Estimates for ideal, clean interfaces

rhombohedral SmSI(0001) covered by M-fergusonite PrNbO$_4$(22-1) / ML-estimated r²SCAN+rVV10 / work of interfacial separation: 0.44 J/m²
rock salt-type TaC(001)–Cu$_3$Au(111) interface / ML-estimated r²SCAN+rVV10 (remark: this method has passed no lab check, and failed one on pairs that react) / work of separation (WoS): 2.21 J/m²
rhombohedral BaTiF$_6$(01-12) covered by orthorhombic Cd$_2$GeAs$_4$(001) / ML-estimated r²SCAN+rVV10 / work of interfacial separation: 0.25 J/m²
monoclinic ZnAs$_2$(100) covered by tetragonal FePt(001) / ML-estimated r²SCAN+rVV10 (remark: this method failed a lab check: work of separation) / work of interfacial separation: 2.27 J/m²
P63/mmc Ti2GaC(10-10) on Fd-3m Si(110) / ML-estimated r²SCAN+rVV10 (remark: this method failed a lab check: work of separation) / work of interfacial separation: 1.77 J/m²
I-42d CdSnP2(110) on P-3m1 MgI2(0001) / ML-estimated r²SCAN+rVV10 / work of interfacial separation: 0.18 J/m²
trigonal SrMg$_2$As$_2$(10-11) covered by cubic GaN(110) / ML-estimated r²SCAN+rVV10 / work of interfacial separation: 0.99 J/m²
hexagonal Nb$_3$Te$_4$(10-10) covered by tetragonal WSi$_2$(101) / ML-estimated r²SCAN+rVV10 / work of interfacial separation: 1.58 J/m²